crystal; space group; functional; shear modulus [GPa]
La4Ni2In3; P63mc; ML-r2SCAN meta-GGA; 21.0
CsAlCrGa14ClO28; P1; ML-r2SCAN meta-GGA; 45.5
Cs2NiO3; Cmce; ML-r2SCAN meta-GGA; 11.7
Mg3Al13Ga13Au3; R32; ML-r2SCAN meta-GGA; 27.0